Estimates from a network trained on simulations for known or invented materials:

compound & symmetry & case & method & remark & result \\
\hline
monolayer WS2 on Rh(111) & - & - & ML-r2SCAN+rVV10 & - & unrelaxed work of separation 1.45 J/m² \\
F$_{11}$NiSr$_{3}$W & P2$_{1}$ & - & ML-r2SCAN+U and HSE06 & - & electronic permittivity 2.32 \\
CaO (100)/AlAs (110) & - & - & ML-r2SCAN+rVV10 with HSE06 band edges & - & valence offset (film less substrate) -2.02 eV \\
In2RuMoSe6 & P1 & N on Se's site & ML-r2SCAN+rVV10 with HSE06 band edges & further charges may be stable & transition level above valence band (0/-1) 0.39 eV \\
AgS$_{6}$Ti$_{3}$ & I4$_{1}$/a & - & ML-r2SCAN & - & plasma frequency 1.73 eV \\
BaO$_{5}$Sr$_{2}$Ti & P4/ncc & vacancy on the Ba sublattice, optimal growth conditions for forming the defect & ML-r2SCAN with HSE06 band edges & further charges may be stable & formation energy with Fermi level in mid gap 0.30 eV \\
Li$_{2}$OSb$_{2}$Te$_{3}$ & Cm & (010) slab & ML-r2SCAN+rVV10 & - & surface energy 0.43 J/m2 \\
Ga$_{2}$Pt$_{6}$Sm$_{3}$ & Im$\bar{3}$m & (110) slab & an ML model of the study of adsorption in HSE06 (starting from r2SCAN's structures) & - & adsorption energy of H by HSE06 -0.97 eV \\